These calculated values have been blurred a little, so none is exact

approximate HSE06 gives the V_O-V_O complex in monoclinic HfO2 [P21/c] an energy gain upon v_O(-1) + v_O(0) → v_O–v_O(-1) of 0.14 eV. approximate HSE06 gives the 1NN complex of the F-on-C substitution with a vacancy on the Si sublattice in 4H-SiC (remark: v_Si(-4) may not be converged; v_Si can rearrange into a lower defect) a binding energy for E_F pinned at the conduction band's bottom of 4.46 eV.